cubic Ca3Co (space group Fm-3m), vacancy-mediated Ca self-diffusion, path: the easiest; ML-r2SCAN on a learned potential's paths; activation barrier for hopping: 0.25 eV
orthorhombic manganese(III) sulfide (space group Pnma), vacancy-mediated S self-diffusion, ion charge: -2, path: the easiest; ML-r2SCAN+rVV10 on a learned potential's paths; activation barrier for hopping: 0.77 eV
orthorhombic Ge4Se3 (space group Pnnm), diffusion of interstitial Se, path: the easiest; ML-HSE06 on a learned potential's paths; activation barrier for hopping: 0.55 eV
Sn3O2Br2 (space group P21/m), O migration by the vacancy mechanism, charge: -2, path: the easiest; ML-r2SCAN on a learned potential's paths; activation barrier for hopping: 0.58 eV
monoclinic Cd3La(GeN2)2F5 (space group Cm), vacancy-mediated F self-diffusion, ion charge: -1, path: the easiest; ML-HSE06 on a learned potential's paths; activation barrier for hopping: 0.60 eV
tetragonal lithium thioantimonate (space group I-42m), diffusion of interstitial Sb, ion charge: 1, path: the easiest; ML-r2SCAN on a learned potential's paths; activation barrier for hopping: 0.64 eV
monoclinic Sr3CaHfSn3O12 (space group P21/m), diffusion of interstitial Ca, ion charge: 2, path: the easiest; ML-r2SCAN on a learned potential's paths; activation barrier for hopping: 0.97 eV
Ga2SiS (space group P-3m1), S migration by the interstitial mechanism, path: the easiest; ML-r2SCAN on a learned potential's paths; activation barrier for hopping: 0.75 eV
rhombohedral Mg8Al9Cd3In6Rh3 (space group R-3m), diffusion of interstitial Al, path: the easiest; ML-r2SCAN on a learned potential's paths; activation barrier for hopping: 0.68 eV
trigonal Sc2IrO6 (space group P321), vacancy-mediated Sc self-diffusion, ion charge: 1, path: the easiest; ML-HSE06 on a learned potential's paths; activation barrier for hopping: 1.81 eV
InGaP2 (space group Pmc21), Ga migration by the interstitial mechanism, charge: 3, path: the easiest; ML-HSE06 on a learned potential's paths; activation barrier for hopping: 0.98 eV
CaInAu (space group Pnma), Au migration by the vacancy mechanism, path: the easiest; ML-r2SCAN on a learned potential's paths; activation barrier for hopping: 1.51 eV